Surrogate-model predictions

orthorhombic SrNbO3(010)/cubic AgCl(100) by ML-predicted r2SCAN+rVV10 (remark: this method failed a lab check: work of separation) => interfacial work of separation 1.2 J/m2
Pnnm NiSb2(010) on P6/mmm YB2(10-10) by ML-predicted r2SCAN+rVV10 => interfacial work of separation 2.3 J/m2